Predictions of a model fitted to DFT for possibly hypothetical materials (not simulated directly).

ML-r2SCAN gives Y2MgAl3Fe10 in P-3m1 an electrical resistivity at 300 K of 44.1 μΩ·cm.
ML-r2SCAN gives Sc2MgSnO6 in P21/c (at 300 K) a lattice contribution to thermal conductivity in the isotopically pure limit of 3.4 W/(m K).
ML-r²SCAN+rVV10 gives Pm-3m Ti3InN(100) on Amm2 BaTiO3(100) (remark: this method failed a lab check) a work of separation per unit area of 3.59 J/m².
ML-r²SCAN+rVV10 gives the (0 1 2) RbMoO₆As surface in Fddd an E_vac − E_VBM of 7.17 eV.
ML-r2SCAN predicts that Ni6Ga2B in Fm-3m has an E_form of -0.30 eV per atom.
ML-r²SCAN+rVV10 with HSE06 band edges predicts that the hexagonal Re(0001)/cubic C(111) contact (remark: this method failed a lab check) has an E_c − E_F at the interface of 4.42 eV.
ML-r²SCAN with HSE06 band edges predicts that scandium-site zirconium in scandium sesquiselenide (Sc₂Se₃) in C2/m (remark: further charges may be stable) has a (0/1+) thermodynamic transition level above the valence band edge of 1.35 eV.
ML-r2SCAN gives largely disordered Be3Ni on amorphous Al2O3 (remark: a learned potential made the glass; this method failed a lab check) an EWF of 3.98 eV.